amorphous P69Fe31 oxide was studied in ML-r2SCAN (remark: a learned potential made the glass), where its low-frequency dielectric constant equals 6.92.
amorphous Al52Si28Ti14La6 oxide was studied in ML-r2SCAN (remark: a learned potential made the glass), where its low-frequency dielectric constant equals 9.1.
Within ML-r2SCAN, amorphous Si0.68B0.18Ge0.14Ox (remark: a learned potential made the glass) is found to have a low-frequency dielectric constant of 3.93.
amorphous Al0.51Ta0.34Ti0.15Ox was studied in ML-r2SCAN (remark: a learned potential made the glass), where its low-frequency dielectric constant equals 13.8.